Machine-learning estimates, not calculations

We ran surrogate HSE06 on N on O's site next to Sc on Hf's site in monoclinic HfO2 (P21/c) and found that its binding energy (positive if bound) for Fermi energy at the conduction band edge is -0.4 eV. When the (W_In + Ba_In) complex in CuAu-type In₀.₅Ga₀.₅As (ordered alloy phase) is calculated with ML-estimated HSE06, the binding energy (positive if bound) for neutral pair from neutral constituents is 1.04 eV. We ran ML-estimated HSE06 on the (Znᵢ + Vac_O) complex in wurtzite zinc oxide (remark: shallow levels aren't counted) and found that its ε(4+/2+) − E_v is 0.42 eV. When the (Hᵢ + Sr_Ga) complex in zincblende gallium arsenide is calculated with ML-estimated HSE06, the binding energy (positive if bound) for neutral pair from neutral constituents is 2.14 eV. We ran surrogate HSE06 on C on O's site next to Sc on Ga's site in β-Ga2O3 (C2/m) (remark: shallow levels aren't counted) and found that its ε(-/2-) − E_v is 3.91 eV. When the (Vac_C + Pd_C) complex in carbon (No. 227) is calculated with ML-predicted HSE06, the binding energy (positive if bound) for Pd_C⁰ + Vac_C⁰ → (Pd_C-Vac_C)⁰ is 8.91 eV. We ran ML-estimated HSE06 on interstitial Mn next to interstitial vanadium (V, which isn't a vacancy) in diamond cubic Si (Fd-3m) and found that its binding energy (positive if bound) for Mnᵢ⁺ + vanadiumᵢ⁺ → (Mnᵢ-vanadiumᵢ)²⁺ is 0.64 eV. When migration of the I interstitial in bulk 2H-molybdenum disulfide (charge state -1) is calculated with estimated r2SCAN, the migration barrier is 1.05 eV. When Cr migration by the interstitial mechanism in Al2O3 (R-3c) (corundum, charge 0) is calculated with ML-predicted r2SCAN, the migration barrier is 3.1 eV. When the (La_C + B_Si) complex in 4H-silicon carbide is calculated with ML-estimated HSE06 (remark: shallow levels aren't counted), the ε(2+/+) − E_v is 0.93 eV. We ran ML-predicted HSE06 on the (Vac_N + N_O) complex in disilicon dinitride oxide (No. 36) and found that its binding energy (positive if bound) for Fermi energy at the valence band edge is 0.27 eV. We ran surrogate HSE06 on As on Si's site next to Sn on Si's site in zinc-blende SiGe (F-43m) (an ordered alloy) and found that its binding energy (positive if bound) for As_Si⁺ + Sn_Si⁰ → (As_Si-Sn_Si)⁺ is 0.01 eV.